ML estimates for possibly hypothetical materials (not calculations).

Q: What does ML-hybrid DFT (HSE06) give for monoclinic C₆H₁₄F₂MoN₂O₄ in C2/c, #15?
A: The estimated least direct gap is 4.55 eV.

Task: estimate the ML-r2SCAN + SOC result for orthorhombic C₆H₈Cl₈B₄Pt in Pnnm, #58.
Answer: valence spin splitting coefficient α 0.0000 eV Å

Q: What does ML-r2SCAN+U give for rhombohedral Mn₂SbTaO₆ in R3, #146?
A: The Young's modulus is 127 GPa.

Q: What does ML-DFT (r2SCAN) give for tetragonal LaPdBrSn in P4̄m2, #115?
A: The Poisson ratio is 0.336.

Task: estimate the ML-r2SCAN+U result for monoclinic Sr₂CeSbO₆ in C2/m, #12 (T = 300 K).
Answer: median free path (heat carriers) 9.1 nm

Task: estimate the ML-DFT (r2SCAN) result for orthorhombic CaSi₆ in Cmcm, #63.
Answer: least unscreened plasma energy over polarisations 2.30 eV

Q: What does ML-DFT (r2SCAN) give for LiAl2PN4 in I-42m?
A: The elastic constant (C33) is 286 GPa.

Q: What does ML-r2SCAN+rVV10 give for hexagonal cesium arsenide (Cs₃As) in P6₃cm, #185?
A: The hole density of states mass is 5.3 m_e.

Q: What does ML-DFT (r2SCAN) give for monoclinic AlPd₂Te₄ in C2/m, #12?
A: The interband ε2 (1 eV) is 39.5.

Task: estimate the ML-DFT (r2SCAN) result for monoclinic Sc₄FeAu in C2/c, #15.
Answer: bulk over shear modulus 3.36

Task: estimate the ML-r2SCAN+rVV10 result for cubic Sc₃Cu₇Ni₃Ge₃ in Fm3̄m, #225.
Answer: lowest plasmon 15.4 eV

Q: What does ML-DFT (r2SCAN) give for ZrPt3 in Pm-3m?
A: The elastic constant (C11) is 359 GPa.

Q: What does ML-r2SCAN, against HSE06's band edges give for the H interstitial in orthorhombic magnesium metagermanate (MgGeO₃) in Cmcm, #63?
A: The defect's deepest level, from the nearer band edge is 0.434 eV.

Q: What does ML-r2SCAN+U give for tetragonal VCrMoO₆ in P4₂nm, #102?
A: The vibrational free energy (200 K) is 67.3 meV/atom.

Q: What does ML-hybrid DFT (HSE06) give for the (001) surface of CaAl2Se4 in P4/nbm (from the bulk band edges)?
A: The electron affinity is 1.78 eV.

Task: estimate the ML-DFT (r2SCAN) result for the (110) surface of Gd2Hf2TaB9 in F-43m.
Answer: tensile surface stress averaged over directions 2.25 N/m

Q: What does ML-r2SCAN + SOC give for Bi2TeS2 in R3m?
A: The conduction spin splitting coefficient α is 1.2533 eV Å.

Task: estimate the ML-r2SCAN+rVV10 and r2SCAN result for monoclinic SrAg₂SiTe₂S₂ in C2, #5.
Answer: largest longitudinal g 175 mV m/N

Q: What does ML-DFT (r2SCAN) give for monoclinic SrCaCu₂Sb in C2/m, #12?
A: The absorption of a small sphere in water (700 to 1350 nm) is 6.10 μm²/μm³.

Q: What does ML-r2SCAN+rVV10 with HSE06 band edges give for the pyrochlore lanthanum zirconate (110)/cubic carbon(100) heterointerface?
A: The conduction offset (film less substrate) is -1.56 eV.

Q: What does ML-DFT (r2SCAN) give for orthorhombic Tb₂Nd₄Ga₃Si₆ in Cccm, #66?
A: The rms Fermi velocity is 3.89 ×10⁵ m/s.

Task: estimate the ML-DFT (r2SCAN) result for a neutral N monovacancy in rhombohedral Ca₁₆Ti₄VAs₂CN₄ in R3m, #160.
Answer: change of the net moment by a vacancy 0.023 μB

Q: What does ML-DFT (r2SCAN) give for triclinic SrCa₂Mn₃Sn₂Ge in P1̄, #2?
A: The bulk over shear modulus is 1.44.

Q: What does ML-r2SCAN+rVV10 give for the tetragonal hafnium oxide (101)/fergusonite neodymium niobate (221̄) interface?
A: The shortest distance across is 2.08 Å.

Q: What does ML-DFT (r2SCAN) give for orthorhombic HfPd₈Sb₂ in Immm, #71?
A: The least unscreened plasma energy over polarisations is 2.61 eV.

Task: estimate the ML-r2SCAN with HSE06 band edges result for Al at the Zn position in triclinic CuZn₃InS₅ in P1, #1 (defect formation energy minimized over growth conditions) (remark: further charges may be stable).
Answer: formation energy with Fermi level at valence band top (charge 0) 1.15 eV

Task: estimate the ML-r2SCAN+rVV10 result for Cs2Rb2ZnSb2 in R-3m.
Answer: hole density of states mass 2.99 m_e

Task: estimate the ML-r2SCAN + SOC result for monoclinic YCa(N₃)₃ in C2/c, #15.
Answer: conduction spin splitting coefficient α 0.0000 eV Å

Task: estimate the ML-DFT (r2SCAN) result for tetragonal NaCu₂SbTe₄ in I4̄2m, #121.
Answer: estimated least direct gap with spin-orbit coupling 0.28 eV

Task: estimate the ML-DFT (r2SCAN) result for monoclinic Zn₂Mg₃Au₂ in C2/m, #12.
Answer: formation energy with spin-orbit coupling -0.39 eV/atom

Q: What does ML-r2SCAN with HSE06 band edges give for interstitial S in BaPtS3 in P63/mmc (in the growth that favours it most) (remark: further charges may be stable)?
A: The formation energy with Fermi level at valence band top (charge +2) is 0.71 eV.

Task: estimate the ML-r2SCAN+rVV10 and r2SCAN result for tetragonal Ag₂GeSeS₂ in P4̄, #81.
Answer: hole Frohlich coupling 0.76